# Output of a DFT surrogate for real and hypothetical materials (not simulated directly)

ML-r²SCAN run on Y2TeO6(001) surface [P4_2/mnm] finished: γ_surf = 1.41 J/m^2